Estimates for ideal, clean interfaces

R-3 MgTiO3(0001) on P63/mmc MgMoN2(0001) was studied in estimated r²SCAN+rVV10, where its work of separation equals 3.05 J m⁻².

the trigonal lanthanum oxide (0001)/tetragonal lanthanum oxyfluoride (101) interface was studied in estimated r²SCAN+rVV10, where its work of separation equals 1.78 J m⁻².

In(101) on MoO2(−101) (tugarinovite structure) was studied in estimated r²SCAN+rVV10 (remark: this method has passed no lab check, and failed one on pairs that react), where its work of separation equals 0.75 J m⁻².

P4/mmm MnPd(001) on Fm-3m CaSe(100) was studied in estimated r²SCAN+rVV10 (remark: this method failed a lab check: work of separation), where its work of separation equals 1.25 J m⁻².

the face-centered cubic gold(110)/monoclinic hafnium tritelluride (001) interface was studied in estimated r²SCAN+rVV10, where its work of separation equals 1.32 J m⁻².

Within estimated r²SCAN+rVV10, the hexagonal beryllium(10-10)/tetragonal tin(101) interface is found to have a work of separation of 1.68 J m⁻².

Within estimated r²SCAN+rVV10, the potassium(110)/dinickel silicide (101) (Co2Si type) interface (remark: this method has passed no lab check, and failed one on pairs that react) is found to have a work of separation of 1.27 J m⁻².

Within estimated r²SCAN+rVV10, the cubic thorium mononitride (111)/tetragonal CuMnAs(001) interface is found to have a work of separation of 3.15 J m⁻².

Within estimated r²SCAN+rVV10, P-3m1 Ni2In3(10-10) on Pm-3m TmTl(110) is found to have a work of separation of 2.2 J m⁻².

the cubic ScPt(110)/rhombohedral Sr3P2O8(0001) interface was studied in estimated r²SCAN+rVV10 (remark: this method failed a lab check: work of separation), where its work of separation equals 1.2 J m⁻².

Within estimated r²SCAN+rVV10, Fm-3m Ag(100) on Pmmn RuB2(110) is found to have a work of separation of 2.54 J m⁻².

Within estimated r²SCAN+rVV10, the cubic lanthanum antimonide (100)/orthorhombic dicalcium germanide (100) interface (remark: this method failed a lab check: work of separation) is found to have a work of separation of 0.91 J m⁻².

the tetragonal TiGa3(001)/β-DyH2(111) interface was studied in estimated r²SCAN+rVV10, where its work of separation equals 1.95 J m⁻².

the cubic iridium(111)/ζ-Fe2N-type ditungsten carbide (010) interface was studied in estimated r²SCAN+rVV10, where its work of separation equals 5.72 J m⁻².

the ruthenium(0001)/strontium molybdate (112) (scheelite type) interface was studied in estimated r²SCAN+rVV10 (remark: this method failed a lab check: a work of adhesion's change between two substrates), where its work of separation equals 1.02 J m⁻².

Within estimated r²SCAN+rVV10, the cubic Ir3Ge7(100)/tetragonal titanium aluminide (110) interface is found to have a work of separation of 2.78 J m⁻².